Rough figures, taken from calculations and perturbed at random.

In the approximate r²SCAN+rVV10 with HSE06 band edges description of monolayer CdCl2 stacked on monolayer MoSe2 (remark: this method failed a lab check: barrier for holes), the valence-band edge of the bottom layer above that of the top layer is 3.1 eV.
For the valence-band edge of the bottom layer above that of the top layer of PtSTe on PdS2 (remark: this method failed a lab check: barrier for holes), approximate r²SCAN+rVV10 with HSE06 band edges yields about -0.9 eV.
For monolayer MoSeTe stacked on monolayer BiI3 (remark: this method failed a lab check: barrier for holes), the valence-band edge of the bottom layer above that of the top layer expected from approximate r²SCAN+rVV10 with HSE06 band edges is about -2.1 eV.
The value we adopt for the approximate r²SCAN+rVV10 with HSE06 band edges valence-band edge of the bottom layer above that of the top layer of monolayer BiITe stacked on monolayer ZrSSe (remark: this method failed a lab check: barrier for holes) is 0.02 eV.
For Bi2Te3 on SnS (remark: unreliable, as it has next to no gap; this method failed a lab check: barrier for holes), approximate r²SCAN+rVV10 with HSE06 band edges gives the valence-band edge of the bottom layer above that of the top layer as 0.4 eV.
Method: approximate r²SCAN+rVV10 with HSE06 band edges; property: valence-band edge of the bottom layer above that of the top layer; structure: monolayer PtSSe stacked on monolayer PtTeS (remark: this method failed a lab check: barrier for holes); value: about -0.04 eV.
The predicted valence-band edge of the bottom layer above that of the top layer for MoTe2 on ZrSe3 (remark: this method failed a lab check: barrier for holes), using approximate r²SCAN+rVV10 with HSE06 band edges, is -1.4 eV.
Result for monolayer GeH stacked on monolayer BiOBr (remark: this method failed a lab check: barrier for holes), approximate r²SCAN+rVV10 with HSE06 band edges level, valence-band edge of the bottom layer above that of the top layer: -2.80 eV.
Result for monolayer PtS2 stacked on monolayer MoSTe (remark: this method failed a lab check: barrier for holes), approximate r²SCAN+rVV10 with HSE06 band edges level, valence-band edge of the bottom layer above that of the top layer: 2.02 eV.
According to approximate r²SCAN+rVV10 with HSE06 band edges, the valence-band edge of the bottom layer above that of the top layer for SnO on CdBr2 (remark: this method failed a lab check: barrier for holes) equals -1.18 eV.
With the approximate r²SCAN+rVV10 with HSE06 band edges functional, the valence-band edge of the bottom layer above that of the top layer for monolayer W0.75Mo0.25Te2 stacked on monolayer HfSe2 (remark: unreliable, as it has next to no gap; this method failed a lab check: barrier for holes) works out to about -0.65 eV.
For MoSTe on WTeSe (remark: this method failed a lab check: barrier for holes), approximate r²SCAN+rVV10 with HSE06 band edges gives the valence-band edge of the bottom layer above that of the top layer as about -0.47 eV.
